All values below are estimates from a machine-learned model of what the named method would give, not calculations or measurements. Some random noise has been added.

This section concerns an interstitial H atom placed at the W-on-SiGe(001) interface (remark: an idealized interface), whose minimum segregation energy (interface minus semiconductor interior, at the most favourable site) in ML-r2SCAN is -1.1 eV.
For the Cl interstitial at the Mg (hcp)/Si(001) interface (remark: an idealized interface), we find the ML-r2SCAN interfacial dopant segregation energy to be about -2.8 eV.
Method: ML-r2SCAN; property: interface segregation energy (referenced to the dopant inside the semiconductor, negative if the best interface site attracts it); structure: one Ag atom in an interstitial position at an interface site in the HfIr3/SiGe(110) stack (remark: an idealized interface); value: -1.7 eV.
Applied to a single Zn interstitial sitting between the Y3Ge5 film and the Si(111) surface (remark: an idealized interface), ML-r2SCAN gives the interfacial segregation energy as about -0.7 eV.
[ML-r2SCAN] The interface segregation energy (lowest-energy interface site minus semiconductor bulk site) for Ta at an interstitial site at the interface that Si(110) forms with TiPt8 (remark: an idealized interface) is about -2.5 eV.
In ML-r2SCAN, the segregation energy per dopant atom associated with the WSi2/SiGe(110) heterointerface hosting interstitial Ru (remark: an idealized interface) is -2.1 eV.
What does ML-r2SCAN give for the segregation energy (best interface site versus semiconductor bulk, negative values favour pile-up) of Zn at a site normally held by Si at the interface that Si(110) forms with Na (bcc) (remark: an idealized interface)? -1.8 eV.
